Estimates, from a fitted model

For each compound: ML-estimated volume per atom [Å^3]; ML-estimated Young's modulus [GPa]; ML-estimated modulus of compression [GPa]
K3Ta2Se11 (potassium tantalum selenide) | 28.8, 22.7, 17.5
CsRbZnC4N4 | 24.2, 11.9, 14.6
Na3CrO2F5 (I4_1/a) | 13.01, 43.4, 31.4
CeCrGa3 intermetallic | 18.64, 128, 89
ordered Mn2Se0.5S2.5 | 18.87, 72, 50
Ti3Co intermetallic | 15.25, 106, 129
Na2BiI8F3 | 34.3, 15.8, 15.1
Rb3W2I9 (rubidium tungsten iodide) | 39.3, 17.2, 13.2